{"formula": "Ca3SiO5", "sg": "P4/ncc", "xc": "ML-DFT (r2SCAN)", "isotopically pure average lattice thermal conductivity at 300 K (r2SCAN, BTE) [W m⁻¹ K⁻¹]": 2.81}
{"formula": "Sr6SnO8", "sg": "Fm-3m", "case": "at 300 K", "xc": "ML-DFT (r2SCAN)", "lattice thermal conductivity κ_l in the absence of isotopic disorder [W m⁻¹ K⁻¹]": 5.2}
{"formula": "SrSiN2", "sg": "Pna21", "case": "(110) surface, from the bulk band edges", "xc": "ML-hybrid DFT (HSE06)", "ionization energy [eV]": 3.23}
{"formula": "Rb₃Y₉Sb₄P₄", "sg": "P4/mmm, #123", "xc": "ML-DFT (r2SCAN)", "enthalpy of formation [eV per atom]": -1.26}